triclinic Fe<sub>2</sub>(NH<sub>3</sub>)<sub>10</sub>OCl<sub>4</sub>·8NH<sub>3</sub> (001) surface (space group No. 2) | ML-DFT (r2SCAN) | γ<sub>surf</sub> 0.13 J/m2
rhombohedral SrLi<sub>3</sub>Mg<sub>3</sub>Si<sub>5</sub>Pd<sub>7</sub> (01-12) surface (space group No. 160) | ML-DFT (r2SCAN) | γ<sub>surf</sub> 1.06 J/m2
trigonal MgSr<sub>2</sub>H<sub>6</sub> (10-12) surface (space group No. 164) | ML-r²SCAN+rVV10 | γ<sub>surf</sub> 0.70 J/m2
Mn3WSe6 (space group R3), (10-11) surface | ML-DFT (r2SCAN) | γ<sub>surf</sub> 0.36 J/m2
GeCu2Si (space group R-3m), (11-26) surface | ML-DFT (r2SCAN) | γ<sub>surf</sub> 0.78 J/m2
Y12Ni2As8Se3 (space group Pmma), (001) surface | ML-DFT (r2SCAN) | γ<sub>surf</sub> 0.54 J/m2
monoclinic Ti<sub>4</sub>BaNa<sub>3</sub>Ge<sub>8</sub>O<sub>24</sub> (110) surface (space group No. 3) | ML-DFT (r2SCAN) | γ<sub>surf</sub> 0.74 J/m2
monoclinic La<sub>6</sub>S<sub>2</sub>BrN<sub>3</sub>O<sub>2</sub> (11-1) surface (space group No. 9) | ML-DFT (r2SCAN) | γ<sub>surf</sub> 0.73 J/m2
YBi(BS3)2 (space group R-3), (02-21) surface | ML-DFT (r2SCAN) | γ<sub>surf</sub> 0.32 J/m2
monoclinic Ga<sub>16</sub>PbSe<sub>7</sub>S<sub>16</sub> (110) surface (space group No. 8) | ML-DFT (r2SCAN) | γ<sub>surf</sub> 0.42 J/m2
orthorhombic CoFe<sub>2</sub>Sb<sub>6</sub> (310) surface (space group No. 58) | ML-DFT (r2SCAN) | γ<sub>surf</sub> 0.87 J/m2
MnNbO3F (space group Pna21), (110) surface | ML-DFT (r2SCAN) | γ<sub>surf</sub> 0.81 J/m2
orthorhombic Ni<sub>9</sub>Ca<sub>2</sub>Sr (010) surface (space group No. 25) | ML-DFT (r2SCAN) | γ<sub>surf</sub> 1.42 J/m2
triclinic SiMo<sub>2</sub>H<sub>4</sub>F<sub>4</sub> (-113) surface (space group No. 2) | ML-r²SCAN+rVV10 | γ<sub>surf</sub> 0.24 J/m2
trigonal W<sub>3</sub>Si<sub>2</sub>O<sub>13</sub> (0001) surface (space group No. 157) | ML-r²SCAN+U+rVV10 | γ<sub>surf</sub> 0.31 J/m2
Pr2PdHf2 (space group Pmm2), (1 3 2) slab | ML-DFT (r2SCAN) | γ<sub>surf</sub> 1.21 J/m2